Estimates, from a fitted model

Columns: ML-estimated dielectric constant; ML-estimated room-temperature thermal conductivity [W/mK]; ML-estimated Debye θ [K]
MnH2O3 (C2/m), 11 3.76 511
P2C5, 6.0 31.8 437
SrBa(OH)4·H2O, 10 1.89 331
Ni6Ta3Sc5GeO23, 17 3.43 538
Nb3NdBa3O12, 43 1.02 385
Ni3Fe3Ga2Nb2O14, 16 2.45 477
Y2GdSb5O17, 13 4.15 463
arsine (AsH3), 4.3 5.4 185